Surrogate-model predictions

With ML-predicted r2SCAN+rVV10, we obtain for I41/amd WB(001) on I4/mmm Pt2Si(101) an interfacial work of separation of 2.8 J/m².

With ML-predicted r2SCAN+rVV10, we obtain for P63/mcm Ta5N6(0001) on Im-3m Cs(100) an interfacial work of separation of 0.8 J/m².

Calculations on Nb3Ge(100) grown on CsH(100) with ML-predicted r2SCAN+rVV10 (remark: this method failed a lab check: work of separation) yield an interfacial work of separation of 1.1 J/m².

With ML-predicted r2SCAN+rVV10, we obtain for La(111) on a zircon-structured ZrSiO4(100) substrate (remark: this method failed a lab check: a work of adhesion's change between two substrates) an interfacial work of separation of 1.6 J/m².

Calculations on Cmcm HfGe2(010) on Pm-3m HoHg(111) with ML-predicted r2SCAN+rVV10 yield an interfacial work of separation of 2.6 J/m².

Calculations on Sr(111) on a Sr-ended cubic perovskite-structured SrVO3(001) substrate with ML-predicted r2SCAN+rVV10 (remark: this method has passed no lab check, and failed one on pairs that react) yield an interfacial work of separation of 0.8 J/m².

With ML-predicted r2SCAN+rVV10, we obtain for Ni(001) on BaO(001) (rock salt structure) (remark: this method failed a lab check: a work of adhesion's change between two substrates) an interfacial work of separation of 1.1 J/m².

With ML-predicted r2SCAN+rVV10, we obtain for HoAs(100) grown on Ir3Ge7(100) an interfacial work of separation of 1.5 J/m².

Calculations on SiSe2(010) grown on AgGaS2(101) with ML-predicted r2SCAN+rVV10 yield an interfacial work of separation of 0.3 J/m².

With ML-predicted r2SCAN+rVV10, we obtain for TaAs(101) grown on Ga(001) an interfacial work of separation of 1.8 J/m².

With ML-predicted r2SCAN+rVV10, we obtain for P63/mmc Ti2AlN(0001) on I4/mmm Gd2BiO2(103) an interfacial work of separation of 3.2 J/m².

With ML-predicted r2SCAN+rVV10, we obtain for ThIr5(10-10) grown on NbP(001) an interfacial work of separation of 5.1 J/m².

With ML-predicted r2SCAN+rVV10, we obtain for TiN(100) grown on Sn(110) an interfacial work of separation of 1 J/m².

With ML-predicted r2SCAN+rVV10, we obtain for TiRe(100) grown on TiRu(111) an interfacial work of separation of 5.3 J/m².

Calculations on Nb4N5(100) grown on PrBr3(11-20) with ML-predicted r2SCAN+rVV10 (remark: this method failed a lab check: work of separation) yield an interfacial work of separation of 0.7 J/m².

Calculations on HfTe5(010) grown on Ni2B(101) with ML-predicted r2SCAN+rVV10 yield an interfacial work of separation of 1.1 J/m².

With ML-predicted r2SCAN+rVV10, we obtain for PrMg(111) grown on MgCl2(0001) (remark: this method failed a lab check: work of separation) an interfacial work of separation of 0.2 J/m².

Calculations on NbAs(103) grown on NiSb(0001) with ML-predicted r2SCAN+rVV10 yield an interfacial work of separation of 2.8 J/m².

Calculations on Ag2F(10-10) grown on Bi2Al4O9(010) with ML-predicted r2SCAN+rVV10 (remark: this method failed a lab check: work of separation) yield an interfacial work of separation of 0.6 J/m².

Calculations on CoSn(0001) grown on Ti3O(0001) with ML-predicted r2SCAN+rVV10 yield an interfacial work of separation of 5.1 J/m².

With ML-predicted r2SCAN+rVV10, we obtain for Fe(110) grown on CaMg2Bi2(0001) (remark: this method failed a lab check: work of separation) an interfacial work of separation of 1.8 J/m².

Calculations on ThRh3(111) grown on LaZn5(11-21) with ML-predicted r2SCAN+rVV10 yield an interfacial work of separation of 3.2 J/m².

Calculations on PbTe(100) grown on DyNiSb(100) with ML-predicted r2SCAN+rVV10 yield an interfacial work of separation of 1.4 J/m².

With ML-predicted r2SCAN+rVV10, we obtain for Cmcm Zr3AlN(010) on Fm-3m LaSb(100) an interfacial work of separation of 2.1 J/m².

With ML-predicted r2SCAN+rVV10, we obtain for Pm-3m ThRh3(110) on P4/mmm MnPt(001) an interfacial work of separation of 4.7 J/m².

With ML-predicted r2SCAN+rVV10, we obtain for P21/m TaSe3(001) on I4/mmm Pt2Si(112) an interfacial work of separation of 1 J/m².

With ML-predicted r2SCAN+rVV10, we obtain for PtCoO2(11-20) grown on CaBr2(100) (remark: this method failed a lab check: work of separation) an interfacial work of separation of 0.7 J/m².

Calculations on BaCu2O2(101) grown on TlInSe2(211) with ML-predicted r2SCAN+rVV10 yield an interfacial work of separation of 1 J/m².

Calculations on AcOBr(001) grown on Ag3PO4(100) with ML-predicted r2SCAN+rVV10 yield an interfacial work of separation of 0.8 J/m².

Calculations on TmAu(111) grown on rhombohedral GeTe(11-20) with ML-predicted r2SCAN+rVV10 (remark: this method failed a lab check: work of separation) yield an interfacial work of separation of 2.1 J/m².

Calculations on Fe2B(101) grown on NbO(100) with ML-predicted r2SCAN+rVV10 yield an interfacial work of separation of 4.2 J/m².

With ML-predicted r2SCAN+rVV10, we obtain for Sm2O2S(0001) grown on Ag3PS4(100) an interfacial work of separation of 0.6 J/m².